Predictions of a model fitted to DFT for possibly hypothetical materials (not simulated directly):

Compound, Symmetry, Theory, Cohesive energy (E_coh) [eV per atom]
RaSi(CO3)2, P21/c, ML-DFT-r2SCAN, 6.0